## HfMnSrN₃ (No. 11), vacancy-mediated Hf self-diffusion, ion charge: 2, path: the easiest
ML-HSE06 on a learned potential's paths results
migration barrier: 2.59 eV

## CrVO₄H₂ (No. 14)
ML-r2SCAN+rVV10 results
estimated VBM–CBM gap: 0.69 eV

## SiMo₂W₃Se₉S₃ (No. 31)
ML-r2SCAN and r2SCAN+rVV10 results
high-frequency dielectric constant ε∞: 10.8

## SrZrAs₂O₈(110) (No. 12)
ML-r2SCAN meta-GGA results
γ_surf: 0.70 J/m²

## Be on InAlAs2(001)
ML-r2SCAN meta-GGA results
interfacial energy σ: 1.58 J/m²

## AlPaBr4Cl4 (I-4)
ML-r2SCAN+rVV10 results
compression modulus: 10.0 GPa

## amorphous Ta88Ni12 oxide
ML-r2SCAN+rVV10 results
remark: a learned potential made the glass
Young modulus: 94 GPa

## Sn₂SrO₅ (No. 63)
ML-r2SCAN meta-GGA results
static dielectric constant: 13.4

## aluminum gallium oxynitride glass (Ga/(Al+Ga) = 0.14, N/(N+O) = 0.12)
an ML model of a learned potential results
mass density: 3.18 g/cm³

## I4/mmm In(101) deposited on I4/mmm Sr₂TiO₄(001), fit 2
ML-r2SCAN+rVV10 results
remark: this method failed a lab check
W_sep: 0.67 J/m²

## Lu(SeO3)Cl (Pnma), (100) surface
ML-r2SCAN meta-GGA results
ionization potential (IP): 7.62 eV

## β-Al1.5Ga0.5O3/β-Ga2O3 on β-Al1.25Ga0.75O3(010)
an ML model of a dielectric-dependent hybrid + SOC results
remark: this method failed a lab check
CBM of β-Ga₂O₃ relative to β-Al₁.₅Ga₀.₅O₃: -1.59 eV

## Si₀.₀₉As₀.₁Sb₀.₀₇Te₀.₅₅Se₀.₁₉ glass
ML-r2SCAN+D3 results
remark: a learned potential made the glass
estimated energy gap excluding band tails: 1.14 eV

## U3AlB3O15 (Ibam), temperature: 300
ML-r2SCAN meta-GGA results
Tr(κL)/3 of the isotopically pure material at 300 K (BTE, r2SCAN functional): 3.23 W/mK

## PuCl2F2 (P-3c1)
ML-HSE06 hybrid DFT results
high-frequency dielectric constant ε∞: 3.36

## InCd₂TlTe₄ (No. 121)
ML-r2SCAN and r2SCAN+rVV10 results
high-frequency dielectric constant ε∞: 9.2

## HgCdS2 (Pmn21), (120) surface, from the bulk band edges
ML-HSE06 hybrid DFT results
ionization potential (IP): 6.25 eV

## W₄Ta₂Hf(201̄) (No. 12)
ML-r2SCAN meta-GGA results
S adsorption energy (r2SCAN): -3.56 eV

## Se2NCl9 (P21/c), interstitial Ca
an ML model of the study of a defect (r2SCAN+rVV10, against HSE06's band edges, with one trapped carrier's self-interaction removed) results
remark: further charges may be stable
mid-gap defect formation energy in the most favourable chemical-potential limit: 1.82 eV

## BaSc2S4 (Cmcm), at 300 K
ML-r2SCAN meta-GGA results
monoisotopic lattice thermal conductivity: 3.07 W/mK

## amorphous La93Cr7 oxide
ML-r2SCAN+rVV10 results
remark: a learned potential made the glass
ΔE_form: -3.59 eV atom⁻¹

## Ge₀.₁₈As₀.₄Te₀.₁₂S₀.₃ glass
an ML model of a learned potential results
mass density: 3.98 g/cm³

## Cu(001) on top of polar orthorhombic hafnia-type ZrO₂(210)
ML-r2SCAN+rVV10 with HSE06 band edges results
Schottky barrier height for electrons: 1.95 eV

## EuGeF₇ (No. 14)
ML-r2SCAN meta-GGA results
static dielectric constant: 6.9